Estimates from a network trained on simulations for possibly hypothetical materials:

AlGaAs (81.25% Al)/InGaAs (68.75% In) (substrate: GaAs(001)) was studied in ML-HSE06 + SOC (remark: this method failed a lab check), where its VBO (Al0.8125Ga0.1875As relative to In0.6875Ga0.3125As) equals -0.7 eV.